At the ML-r²SCAN+U level, MgPaBO5 [C2/c] shows a me* of 33 m_e. According to ML-r²SCAN+rVV10, SnRbBr₂F [#11] has a me* of 0.7 m_e. According to ML-r²SCAN+rVV10, DyScTe₄Pb [#128] has a me* of 0.4 m_e. According to ML-r²SCAN, H₂Li₂ZrS₄ [#12] has a me* of 0.7 m_e. According to ML-r²SCAN+rVV10, without spin-orbit coupling, over all directions, Mg₉Zn₂O₁₁HBr [#11] has a me* of 0.5 m_e. At the ML-r²SCAN+U level, CoMnSiO4 [Pnma] shows a me* of 5 m_e. According to ML-r²SCAN+rVV10, C₃₄H₄₂Cl₂N₂ [#2] has a me* of 7 m_e. At the ML-r²SCAN level, K3LuSi2O7 [P63/mmc] shows a me* of 0.5 m_e. At the ML-HSE06 + spin-orbit coupling level, Pt₂SiO₆ [#136] shows a me* of 0.7 m_e. At the ML-r²SCAN+rVV10 level, ScBi₂S₄Cl [#19] shows a me* of 0.8 m_e. At the ML-r²SCAN level, BiCeSrBaO₆ [#2] shows a me* of 1.3 m_e. At the ML-r²SCAN level, SrTh₄P₆O₂₄ [#2] shows a me* of 39 m_e. At the ML-r²SCAN+U level, Sr₂Cr₂P₃O₁₂F₂ [#2] shows a me* of 6 m_e. At the ML-r²SCAN+U level, Sr2CoSbO6 [C2/m] shows a me* of 13 m_e. According to ML-r²SCAN+rVV10, BiAs₃Se₆ [#11] has a me* of 0.26 m_e. At the ML-r²SCAN+U level, MnMgSi₄O₁₀ [#130] shows a me* of 0.6 m_e. At the ML-r²SCAN level, Cs₃Si₂Nb₃O₁₃ [#2] shows a me* of 6 m_e. At the ML-r²SCAN level, SnZn₃AlAsSe₅ [#160] shows a me* of 0.15 m_e. According to ML-r²SCAN+rVV10, C₁₈H₂₆Pt₄N₆O₁₄ [#2] has a me* of 4 m_e. According to ML-r²SCAN+rVV10, gallium monochloride (GaCl) [#63] has a me* of 0.3 m_e. According to ML-r²SCAN, ZrSrRb₂H₈ [#1] has a me* of 1.4 m_e. At the ML-r²SCAN+U level, Na₂MgSn₄O₂₂Se₄ [#1] shows a me* of 0.5 m_e. At the ML-r²SCAN+rVV10 level, C₅H₃ClCoNSe [#14] shows a me* of 10 m_e. At the ML-r²SCAN level, barium pyrocarbonate (BaC₂O₅) [#62] shows a me* of 1.7 m_e. At the ML-r²SCAN+rVV10 level, Si₃Ge₃H₈SN₂O₂ [#2] shows a me* of 1.3 m_e. According to ML-r²SCAN+U, PtFeF₆ [#2] has a me* of 3 m_e. According to ML-r²SCAN+U, Li₄Mg₃FeP₄O₁₆ [#6] has a me* of 20 m_e. At the ML-r²SCAN+rVV10 level, defect chalcopyrite magnesium gallium selenide shows a me* of 0.22 m_e. At the ML-r²SCAN+rVV10 level, KSb [#14] shows a me* of 0.6 m_e. According to ML-r²SCAN, KTlSnF6 [P312] has a me* of 0.9 m_e. According to ML-r²SCAN, TaMg₂BiO₆ [#146] has a me* of 1.2 m_e. At the ML-r²SCAN+U level, AcScNpO6 [P-31c] shows a me* of 26 m_e.